Surrogate-model predictions (not simulated directly):

With ML-r2SCAN+rVV10, we obtain for Al₀.₁₆Ge₀.₅Si₀.₁₃Se₀.₂₁ glass (remark: a learned potential made the glass) a Young's modulus of 77 GPa. With ML-r2SCAN+rVV10, we obtain for amorphous Cu34Al24Ba23Hf19 oxynitride with 28% N (remark: a learned potential made the glass) a Young's modulus of 80 GPa. Calculations on glassy Co₀.₆₇Mo₀.₀₉B₀.₂₄ with ML-DFT-r2SCAN (remark: a learned potential made the glass; the modulus is about 15% above a fully relaxed glass's) yield a Young's modulus of 195 GPa. Calculations on Ge₀.₂₈Sb₀.₂₃Se₀.₂₁S₀.₂₈ glass with ML-r2SCAN+rVV10 (remark: a learned potential made the glass) yield a Young's modulus of 26.1 GPa.